Sc7Rh2S2 (Imm2)
functional: ML-r2SCAN
bulk modulus: 92 GPa

cubic Ca3ZrO (Pm-3m, cubic)
functional: ML-r2SCAN
bulk modulus: 50.4 GPa

monoclinic KNa3SO5 (C2/m, monoclinic)
functional: ML-r2SCAN
shear modulus: 23.0 GPa

monoclinic KGe(NH2)3 (P21/c, monoclinic)
functional: ML-r2SCAN and r2SCAN+rVV10
electronic permittivity: 2.83